Estimates for ideal, clean interfaces

| formula | method | remark | result |
|---|---|---|---|
| Fm-3m SnTe(110) on F-43m ScPtSb(110) | ML-predicted r²SCAN+rVV10 | - | work of separation per unit area 1.45 J/m^2 |
| Fm-3m TiN(100) on R3m Sb2TeSe2(0001) | ML-predicted r²SCAN+rVV10 | this method failed a lab check: work of separation | work of separation per unit area 0.58 J/m^2 |
| Ag$_2$F(10$\bar{1}$0) on InN(11$\bar{2}$0) | ML-predicted r²SCAN+rVV10 | this method failed a lab check: work of separation | work of separation per unit area 1.66 J/m^2 |
| NdPt$_2$(110) on ZrTe$_3$(10$\bar{1}$) | ML-predicted r²SCAN+rVV10 | - | work of separation per unit area 1.81 J/m^2 |
| Ru(0001) on TiB(210) (FeB structure) | ML-predicted r²SCAN+rVV10 | this method has passed no lab check, and failed one on pairs that react | interface separation energy 5.73 J/m^2 |
| P21/m Nb2Se3(10-1) on P42/mnm TaO2(110) | ML-predicted r²SCAN+rVV10 | - | work of separation per unit area 0.57 J/m^2 |
| I4/mmm In(001) on Fddd RuGa2(111) | ML-predicted r²SCAN+rVV10 | this method failed a lab check: work of separation | work of separation per unit area 1.71 J/m^2 |
| ZrH$_2$(112) on MnAl(001) | ML-predicted r²SCAN+rVV10 | - | work of separation per unit area 2.73 J/m^2 |
| In(101) on NiWO$_4$(120) | ML-predicted r²SCAN+rVV10 | this method failed a lab check: work of separation | work of separation per unit area 0.67 J/m^2 |
| cubic ZnS(110) on KNO$_3$(11$\bar{2}$0) | ML-predicted r²SCAN+rVV10 | - | work of separation per unit area 0.34 J/m^2 |
| Pm-3m Ni3Si(110) on F-43m ErAuSn(110) | ML-predicted r²SCAN+rVV10 | this method failed a lab check: work of separation | work of separation per unit area 3.58 J/m^2 |
| P6/mmm ThNi2(10-11) on I4/mcm Nb5Si3(100) | ML-predicted r²SCAN+rVV10 | - | work of separation per unit area 3.48 J/m^2 |
| As$_2$S$_3$(010) on SrAgP(0001) | ML-predicted r²SCAN+rVV10 | - | work of separation per unit area 0.86 J/m^2 |
| V$_2$B$_3$(111) on TiN(100) | ML-predicted r²SCAN+rVV10 | - | work of separation per unit area 2.51 J/m^2 |
| IrO$_2$(110) on ScSe(100) | ML-predicted r²SCAN+rVV10 | - | work of separation per unit area 3.56 J/m^2 |
| interface between Mo(110) and MnP-structured NiSi(011) | ML-predicted r²SCAN+rVV10 | this method has passed no lab check, and failed one on pairs that react | interface separation energy 4.01 J/m^2 |